Estimated by a model fitted to DFT

VFeSb(110) grown on K2PtCl6(110); ML-estimated r²SCAN+rVV10; work per unit area to separate the interface into two free surfaces 1.5 J/m^2
4H SiC(0001)A grown on B6P(01-12); ML-estimated r²SCAN+rVV10; work per unit area to separate the interface into two free surfaces 3.97 J/m^2